In7Ga2Bi2 (C2/m) by ML-DFT (r2SCAN) → ρ(300 K) 42.9 micro-ohm cm